Estimates, from a fitted model

ML-estimated high-frequency dielectric constant
KLaPtO3 4.9
Fe0.42Cu0.58Cr2S4 (space group Fd-3m) 11
Sr3ZrO5 3.7
NbAl4P3O16 2.5
magnesium germanium phosphide (MgGeP2) 8
KTl3S2 6.9
La0.96Fe0.95Cr0.05O3 5.6
GaO2 3.6
YHf2Ag4F15 2.4
RbTlSn2Br6 4.8
manganese monobromide (MnBr) 4.6
AlAuSe2 6.8
Zn0.05Cd0.95As2 11
Ba2.41Mn4.59BiO12 5.8
aluminium monoxide (AlO) 3.9
Cs4Ge3ICl9 3.6
Ba2Co0.7Nb0.3O4 4.3
BiBTeS2 9
SrP4O11 2.5
In2SnS4 9
CrC2 13
F5Sb 2.0
LiPSiS4 4.8
Sn0.72SiSe0.28 15
Mg2Ge2SbAs3 10
Na4DyNbO6 3.5
Pr0.66Bi1.34Ru2O6.94 10
TbPrO3 4.3
HgNa2Se4Sn 6.4
K6MgGa2F14 1.9
TbYbO3 (space group Pnma) 3.9
CuSb2Pb3O9 5.0